# Approximate values from a learned model for real and hypothetical materials (not first-principles results)

ML-r2SCAN+rVV10 gives SnO monolayer on a VS2 electrode an unrelaxed work of adhesion of 0.26 J/m^2.
ML-r2SCAN predicts that the (13-3) facet of Na3Sr2TaO6 [C2/m] has a valence band maximum below the vacuum level of 3.89 eV.
ML-r2SCAN with HSE06 band edges predicts that a hafnium-on-scandium substitution in CuScO2 [R-3m] (growth conditions most conducive to defect formation) (remark: further charges may be stable) has a ΔHf (EF = E_VBM + Eg/2) of 1.33 eV.
ML-r2SCAN+rVV10 predicts that a Re(10-10)/cubic GeTe(110) junction (remark: this method failed a lab check) has an ideal work of separation of 2.72 J/m^2.
ML-r2SCAN gives Zr6YCd [Pm-3] a G of 40.3 GPa.
ML-r2SCAN predicts that the (310) facet of K2AgYBr6 [I4/m] has a valence band maximum below the vacuum level of 6.39 eV.
ML-r2SCAN with HSE06 band edges predicts that a nitrogen-on-oxygen substitution in BaAl2O(BO3)2 [R32] (remark: further charges may be stable) has a trap level Et − Ev (-1/0) of 3.19 eV.
ML-r2SCAN predicts that Cs2RbTi2GaO12 [P-1] has a hole effective mass mh* of 14.7 m₀.
ML-r2SCAN+rVV10 with HSE06 band edges predicts that arsenene monolayer on a NbC(100) electrode (remark: this method failed a lab check) has a barrier height ΦBn of 0.29 eV.
ML-r2SCAN predicts that Cu2HgGeSeS3 [Cm] has a bulk elastic modulus of 73 GPa.
ML-r2SCAN with HSE06 band edges gives Ho on Bi's site in BiCuPdSe3 [P212121] (in the growth that favours it most) (remark: further charges may be stable) a ΔHf (EF = E_VBM + Eg/2) of 0.95 eV.
ML-r2SCAN gives Hf2WPd [P4/mmm] a G of 59 GPa.
ML-r2SCAN+rVV10 gives two-layer MnAsSe3 (remark: this method failed a lab check) a W_sep of 0.287 J/m^2.
ML-HSE06 gives the (001) facet of AgMg2InSe4 [I-42m] (from the bulk band edges) a valence band maximum below the vacuum level of 7.25 eV.
ML-r2SCAN+rVV10 gives the (100) facet of Ca2BiAlS5 [Pnma] a surface energy γ of 0.58 J/m^2.
ML-HSE06 with spin–orbit coupling predicts that CdTe/CdSe0.5625Te0.4375 on InSb(110) (remark: this method failed a lab check) has an Ev(CdTe) - Ev(CdSe0.5625Te0.4375) of 0.20 eV.
ML-r2SCAN+rVV10 gives an Ag(111)/AlSb(100) junction, lattice match 2 (remark: this method failed a lab check) an ideal work of separation of 1.39 J/m^2.
ML-HSE06 on a learned potential's paths predicts that O migration by the vacancy mechanism in BiScO3 [Ibca] (charge: -2, path: the easiest) has a migration energy ΔEm of 0.63 eV.
ML-r2SCAN+U gives CaCo2(PO4)2 [C2/c] an electron effective mass of 23.2 m₀.
ML-r2SCAN predicts that a-Zr0.56Ta0.22Mg0.22O1.89 (remark: a learned potential made the glass) has a static dielectric constant of 20.8.
ML-r2SCAN gives the Ti3SiC2/H-terminated diamond(001) interface an interfacial energy γ of 0.71 J/m^2.
ML-r2SCAN predicts that a-Ta0.91In0.09O2.41 (remark: a learned potential made the glass) has a static dielectric constant of 18.8.
ML-r2SCAN+rVV10 predicts that CaMnTe2 [Cmc21] (at 300 K) has a lattice thermal conductivity without isotope scattering of 1.40 W/(m·K).
ML-r2SCAN gives a neutral Hf vacancy in La2Hf2O7 [Fd-3m] (Hf-rich) a defect formation energy of 16.34 eV.